| formula | space group | method | result |
|---|---|---|---|
| C8H12N6O4 | No. 14 | an ML model of a calculation of effective masses (r2SCAN on HSE06's structure, without spin-orbit coupling) | average hole effective mass 7 m_e |
| HgZn6BeTe8 | No. 111 | ML-r2SCAN+rVV10 | effective hole mass 0.5 m_e |
| Ge9H7FN2O2 | No. 5 | ML-r2SCAN+rVV10 | effective hole mass 1.4 m_e |
| C15H13MnNO5 | P-1 | ML-r2SCAN+rVV10 | effective hole mass 23 m_e |
| Y2OSeF2 | No. 176 | ML-r²SCAN | effective hole mass 1.5 m_e |
| RaPb3O4 | P-62c | ML-r²SCAN | effective hole mass 1.5 m_e |
| Ba2InSbS5 | No. 62 | ML-r2SCAN+rVV10 | effective hole mass 2.2 m_e |
| La2MgPdO6 | No. 14 | ML-r²SCAN | effective hole mass 3.2 m_e |
| Li6BiO5Br | I-4 | ML-r2SCAN+U | effective hole mass 7 m_e |
| NiGeTeS4O2 | No. 2 | ML-r2SCAN+U | effective hole mass 2.3 m_e |
| PbP2O6 | C2/m | ML-r2SCAN+rVV10 | effective hole mass 1.8 m_e |
| Zn3Se2Br2 | P-4m2 | an ML model of a calculation of effective masses (r2SCAN on HSE06's structure, without spin-orbit coupling) | average hole effective mass 0.8 m_e |
| Tl2ZnSiSe4 | No. 121 | ML-r2SCAN+rVV10 | effective hole mass 0.6 m_e |
| ordered GeTe0.875S0.125 | No. 160 | ML-HSE06 with spin-orbit coupling where it matters, averaged at 300 K, over all directions | HSE06 mean hole effective mass mh* 0.18 m_e |
| FeNi3O3(OH)5·H2O | No. 2 | ML-r2SCAN+rVV10 | effective hole mass 6 m_e |
| NaRb2LiBr4 | Cmcm | ML-r2SCAN+rVV10 | effective hole mass 4 m_e |